To the reader: each result here is what a machine-learned model estimates the named functional would give, not a calculation or measurement. Some random noise has been added.

According to surrogate r2SCAN, the solute segregation energy (energy with the dopant at its preferred interface site less that with it in the semiconductor) for a single Ni interstitial at the Ni2Ge/Ge(001) interface (remark: an idealized interface) equals -2.07 eV.
Density functional theory with surrogate r2SCAN puts the interfacial dopant segregation energy for an interface between NbCr2 and Si(001) containing one B atom in place of a host Si atom (remark: an idealized interface) at -1.1 eV.
For reference, the surrogate r2SCAN segregation energy (negative when the best interface site is more stable than a site inside the semiconductor) for the Sb-on-Ge substitution at the interface of HfN on Ge(110) (remark: an idealized interface) is -1.51 eV.
[surrogate r2SCAN+rVV10] The relaxed film-substrate work of separation for Rh(001) bonded to Ga2O3(100) (β-gallia structure) with F impurities at 7.1e14 cm⁻² in between (remark: this method failed a lab check: a work of adhesion's change between two substrates) is 0.5 J/m².
Our surrogate HSE06 estimate of the neutral-pair binding energy (positive when the pair is more stable than its separate neutral parts) for one N atom in place of a host Te atom in the first coordination shell of the La_Cd substitutional defect in CdTe is about 2.33 eV.
Next is NiAl(110) on antifluorite-type Li2O(110) with N at a dose of 9.1e14 cm^-2 where the two meet (remark: not checked against measurements), where surrogate r2SCAN puts the relaxed film-substrate work of separation at about 1.7 J/m2.
Density functional theory with surrogate r2SCAN+rVV10 puts the relaxed film-substrate work of separation for TiN(001) on α-cristobalite-type SiO2(001) with 14.6 N atoms per square nanometre between them (remark: this method failed a lab check: a work of adhesion's change between two substrates) at about 1.3 J/m2.
Method: surrogate HSE06; property: pair binding energy; structure: the nearest-neighbour configuration of substitutional Co and a substitutional P atom in germanium (remark: all defects neutral); value: 2.02 eV.
Method: surrogate r2SCAN+rVV10; property: relaxed separation work; structure: the Cd(0001)-on-SnO(001) (litharge structure) interface carrying S at 11.3 atoms per nm² (remark: this method failed a lab check: a work of adhesion's change between two substrates); value: 0.3 J/m2.
Modelling the first-neighbour pair formed by one Li atom in an interstitial position and Cu at an interstitial site in SrTiO3 (I4/mcm) (remark: all defects neutral) with surrogate HSE06, one finds that the defect-defect binding energy is about 1.3 eV.
The surrogate r2SCAN interface segregation energy for the Ag interstitial at the buried interface of Hf3Ge2-covered Ge(110) (remark: an idealized interface) is -1.9 eV.
